We used a machine-learned model to estimate what the named method would give for every value below; these are not calculations or measurements. Some random noise has been added.

For the interfacial segregation energy for an extra Hf atom between lattice sites at the buried interface of Y5Sn3 (relaxed from COD 1527516)-covered Si(001) (remark: an idealized interface), the ML-estimated r2SCAN value is -1.8 eV.
Going by ML-estimated r2SCAN, the bulk-to-interface segregation energy for the IrGe (MnP type)/Si(111) interface with the Zn interstitial (remark: an idealized interface) should be -2.4 eV.
In this work, the dopant segregation energy for a single P atom replacing Si placed at the Cd (hcp)-on-Si(001) interface (remark: an idealized interface) at the ML-estimated r2SCAN level is -1.2 eV.
The best-site segregation energy for the Fe interstitial at the Si(111) face beneath a layer of PdGe (MnP type) (remark: an idealized interface), according to ML-estimated r2SCAN, is -1.3 eV.
We consider Be at a site normally held by Si placed at the PdCu3-on-SiGe(110) interface (remark: an idealized interface), for which the ML-estimated r2SCAN segregation energy (best interface site versus semiconductor bulk, negative values favour pile-up) is about -1.2 eV.
Within ML-estimated r2SCAN, the bulk-to-interface transfer energy (dopant energy at the best interface site minus that in the semiconductor) for N on a host lattice site at an interface site in the ZrAs/Si(111) stack (remark: an idealized interface) comes to about -0.7 eV.
In the ML-estimated r2SCAN description of an interface between RhSb and Si(001) containing interstitial Ag (remark: an idealized interface), the interfacial dopant segregation energy is -1.9 eV.
With ML-estimated r2SCAN, the dopant segregation energy (best interface site relative to the semiconductor interior, negative if the interface is preferred) for an interface between W and SiGe(001) containing an interstitial Mn atom (remark: an idealized interface) is -2.66 eV.
